Estimates, from a fitted model

# ML-estimated atomic volume [Å³]; ML-estimated Debye temperature [K]; ML-estimated modulus of compression [GPa]; ML-estimated formation energy [eV/atom]; ML-estimated heat conductivity [W/(m K)]
ErAl₆Fe₆ 13.99 490 138 -0.34 11
Rb2NdSi4O10F 15.34 420 64 -3.2 1.3
AsCl5 28.9 150 7.6 -0.59 1.3
CuC₂O₄N₃H₈Br₂ 11.33 260 17.1 -0.62 1.7
SrCdP₂O₇ 12.90 400 70 -2.7 1.6
Ca₂LaRuCu₆ 18.16 250 74 -0.11 23
LiSrAsO4 13.36 420 70 -2.5 2.6
SmClGa 23.9 250 48.3 -1.6 5.0
K₃BaBrCl₄O₃ 26.3 180 17.7 -1.8 0.71
CaAsH₄ClO₅ 11.86 360 41.3 -1.6 1.5
CaPH3S5 18.33 280 24.4 -0.74 1.4
O3H10N2Cl2 9.74 330 19.5 -0.75 1.4
Y0.392Lu0.588Bi0.01Fe0.01VO4 13.11 420 140 -3.1 6.5
PrSn₂Os₂ 21.0 230 124 -0.32 14
Cs₁₀Mg₃GaH₁₉ 22.7 190 12.7 -0.34 1.1
NaCsMo₃O₁₀ 16.10 260 32.3 -2.1 1.8
YCsP₂O₇ 16.55 350 44.9 -3.0 1.7
MgCd2Br6 28.2 160 22.1 -1.3 1.1
ScSe₂ClO₅ 16.58 270 29.4 -1.8 2.2
C₇H₇FN₂ 9.65 310 12.9 -0.09 3.0
Gd₂MoS₃O₁₂ 13.23 330 55 -2.3 1.9
CdCeC₂O₆F 11.94 390 94 -2.3 2.0
La₄Se₃N₂ 25.0 240 63 -2.1 2.3
Nd₂Mn₁₄B 14.56 350 99 -0.10 2.9
Na₂Ca₃Al₂Cl₁₄ 26.0 240 21.3 -2.3 1.0
B10Mg6O21 (P-1) 8.90 840 162 -2.9 11
Cu₂H₄PdSe₁.₉₈S₀.₀₂O₈ 11.67 270 29.1 -0.9 1.6
Sr2B2AsH3F18 (P63/mmc) 12.64 260 22.9 -2.8 1.1
Ni2Hg2H2S2O11 11.39 300 68 -1.2 1.6
NaTiGeF7 14.45 280 25.9 -3.0 1.2
In₂Ni₃O₆ 10.99 440 181 -1.5 10
CaGaNi2 17.11 300 71 -0.38 35